Approximate values from a learned model (not calculations).

Within ML-r²SCAN+rVV10 with HSE06 band edges, La(001) on YF3(001) (β-YF3 structure) is found to have an n-type barrier height of 2.56 eV.